Properties predicted by machine learning for possibly hypothetical materials

Task: estimate the ML-r2SCAN with HSE06 band edges result for Y incorporated on the Ca sublattice in Ca₂V₂O₇ in C2/m, no. 12 (remark: further charges may be stable).
Answer: transition level below conduction band (+1/0) 1.00 eV

Task: estimate the ML-r²SCAN result for CaNd₃MgGaO₈ in Amm2, no. 38 (remark: 4f levels left out).
Answer: gap slope with pressure 2 meV/GPa

Q: What does ML-r2SCAN+rVV10 give for C14H16P6O4 in P21?
A: The distance to the next conduction band is 0.00 eV.

Q: What does ML-r2SCAN with HSE06 band edges give for Nb incorporated on the Hf sublattice in Hf₃TiO₈ in I4̄2m, no. 121 (growth conditions giving the lowest defect formation energy) (remark: further charges may be stable)?
A: The formation energy with Fermi level at valence band top (charge +1) is -2.74 eV.

Task: estimate the ML-r2SCAN and PBEsol+U result for Cd₂MnS₃ in Cm, no. 8.
Answer: largest longitudinal e 0.36 C/m²

Task: estimate the ML-HSE06 result for NaLuZr₂Sb₂O₉ in P6̄c2, no. 188.
Answer: refractive index 1.99

Task: estimate the ML-r2SCAN+U result for Zn2CoV3O11 in F-43m.
Answer: minimum lattice thermal conductivity 1.41 W/(m K)

Task: estimate the ML-r2SCAN + spin-orbit coupling result for Ba₄N₂S in Cmcm, no. 63.
Answer: valence spin splitting 0.00 meV

Q: What does ML-r2SCAN+U shifted to the HSE06 gap give for SrMoF₅ in C2/c, no. 15?
A: The Abbe number is 59.4.

Task: estimate the ML-r²SCAN result for LaCoGe in P6̄2m, no. 189.
Answer: highest phonon frequency 221 cm-1

Q: What does ML-r²SCAN give for Ti4Pd5Sb5 in I-4?
A: The resistivity times mean free path along worst axis is 84 ×10⁻¹⁶ Ω m².

Task: estimate the ML-r²SCAN result for CrIn2O6 in Ibam.
Answer: electron mass (along c) 2.9 m_e

Task: estimate the ML-r2SCAN+rVV10 result for CsCa₇Cu₆O₁₂F₄ in Amm2, no. 38.
Answer: net moment 0.001 μB per atom

Q: What does ML-r2SCAN+rVV10 shifted to the HSE06 gap give for Rb₂LiUSe₄ in P2/m, no. 10?
A: The birefringence at 589 nm is 0.61.

Q: What does ML-HSE06 give for NiIn₂RuF₆ in I4/mmm, no. 139?
A: The electronic polarisability is 16.8 Å³ per formula unit.

Task: estimate the ML-r²SCAN result for Y₃Au₂Ge₇ in Cmmm, no. 65.
Answer: interband ε2 (1 eV) 46.1

Task: estimate the ML-HSE06 result for CoOsI6 in C2/c.
Answer: predicted least direct gap 1.18 eV

Q: What does ML-r2SCAN with HSE06's shift give for Ba₀.₈₅Ti₀.₁₅Ox glass (remark: a learned potential made the glass; this method failed a lab check)?
A: The refractive index at 633 nm is 1.973.

Task: estimate the ML-r²SCAN result for SrGa₂As₂O₇ in R32, no. 155.
Answer: gap slope with pressure -3 meV/GPa

Q: What does ML-r2SCAN+rVV10 give for CuTlS2 in P42/m?
A: The elastic constant (C13) is 25 GPa.

Task: estimate the ML-r²SCAN result for Sr2Ir3NiSb4 in P-4m2.
Answer: interband ε2 (3 eV) 7.01

Q: What does ML-r²SCAN give for YZr₂Cr₉ in R3̄m, no. 166 (remark: probably metallic, and in good metals electrons carry most of the heat)?
A: The minimum lattice thermal conductivity is 0.90 W/(m K).

Q: What does ML-r2SCAN+rVV10 give for Sr₂GeTe₂S₂ in P2₁/m, no. 11?
A: The vibrational free energy (1000 K) is -461 meV/atom.

Task: estimate the ML-HSE06 result for a (151) slab of Ba₁₁Tl₂Zn₉F₄₂ in Cmcm, no. 63 (from the bulk band edges).
Answer: electron affinity 1.15 eV

Q: What does ML-r²SCAN give for GaBa₃N₂ in P3m1, no. 156?
A: The vibrational free energy (200 K) is -0.2 meV/atom.

Q: What does ML-r2SCAN+rVV10 shifted to the HSE06 gap give for CdB12H12 in Cc?
A: The Abbe number is 28.3.

Q: What does ML-r2SCAN+rVV10 give for Co₂BiRh₃Se₂S₆ in R3̄m, no. 166?
A: The largest atomic moment is 2.01 μB.

Q: What does ML-r2SCAN+rVV10 shifted to the HSE06 gap give for Te₈H₁₂Si₄ in P1̄, no. 2?
A: The efficiency of an ideal solar cell 0.5 μm thick by direct absorption is 13.2 %.

Q: What does ML-r²SCAN give for AgLaO₂ in I4̄2d, no. 122?
A: The largest shear d is 21.4 pC/N.

Task: estimate the ML-r2SCAN+rVV10 result for a (110) slab of NaSn₃Te₄ in Cmmm, no. 65.
Answer: tensile surface stress averaged over directions 0.06 N/m

Task: estimate the ML-r2SCAN+rVV10 result for K₂Rb₄Li₃V₃As₆ in I4mm, no. 107.
Answer: mean sound speed 2.14 km/s

Task: estimate the ML-r2SCAN shifted to the HSE06 gap result for Ag₂Al₄O₇ in P1̄, no. 2.
Answer: efficiency of an ideal solar cell 0.5 μm thick by direct absorption 0.4 %